Estimated by a model fitted to DFT

| crystal | space group | system | functional | result |
|---|---|---|---|---|
| 4H-SiC | - | Mg_Si-Zn_C pair | ML-estimated HSE06 | binding energy, neutral complex from neutral partners 2.33 eV |
| monoclinic HfO2 | P21/c | V_Hf defect directly beside a single La atom replacing Hf | ML-predicted HSE06 | complex binding energy with E_F at the conduction band's bottom -0.21 eV |
| wurtzite AlN | P63mc | gallium on the aluminum site next to substitutional manganese on the aluminum sublattice | ML-estimated HSE06 | binding energy with pair and constituents neutral 0.01 eV |
| α-Al2O3 | - | complex of substitutional hafnium on the aluminum sublattice and a chlorine interstitial | ML-predicted HSE06 | complex binding energy for total charge +1 0.64 eV |
| wurtzite GaN | - | Zn occupying one Ga site paired with Cd at a site normally held by Ga at nearest-neighbour distance | ML-HSE06 | association energy for Cd_Ga(-1) + Zn_Ga(-1) → Cd_Ga–Zn_Ga(-2) -0.49 eV |
| Si | - | complex of the manganese interstitial and the vanadium interstitial | estimated HSE06 hybrid DFT | association energy for neutral pair from neutral constituents (positive = bound) 1.29 eV |
| β-Ga2O3 | - | Te_O-Ni_i complex | ML-HSE06 | binding energy (positive if they attract) (Te_O(0) + Ni_i(0) → Te_O–Ni_i(0)) 0.37 eV |